Neural-network predictions for materials that may not exist

GaP/In0.0625Al0.0625Ga0.875P heterojunction (substrate: AlP(001)) by ML-HSE06+SOC (remark: this method failed a lab check) => CBO (second layer − the first layer) 0.00 eV
Zn0.1875Cd0.8125Se/Al0.125Ga0.875Sb on GaP0.1875Sb0.8125(001) by ML-HSE06+SOC (remark: this method failed a lab check) => CBO (second layer − the first layer) 0.82 eV